Surrogate-model predictions for real and hypothetical materials (not simulated directly):

Cr_Ga in tetragonal Ga₂SiS (No. 122) was studied in an ML model of the study of a defect (r2SCAN, against HSE06's band edges) (remark: further charges may be stable), where its defect formation energy E_f (EF at midgap, most favorable chemical potentials) equals 1.89 eV.
Auᵢ in orthorhombic K₃AuSi₄ (No. 59) (in the growth that favours it most) was studied in ML-r2SCAN with HSE06 band edges (remark: further charges may be stable), where its formation energy for EF in the middle of the band gap equals 1.11 eV.
Within ML-r2SCAN+rVV10 with HSE06 band edges, Hᵢ in rhombohedral ZnGaSbTe (No. 160) (in the growth that favours it most) (remark: further charges may be stable) is found to have a formation energy for EF in the middle of the band gap of 1.88 eV.
Within an ML model of the study of a defect (r2SCAN, against HSE06's band edges, with one trapped carrier's self-interaction removed), Al on Si's site in CaSiN2 (P212121) (remark: further charges may be stable) is found to have a defect formation energy E_f (EF at midgap, most favorable chemical potentials) of 0.22 eV.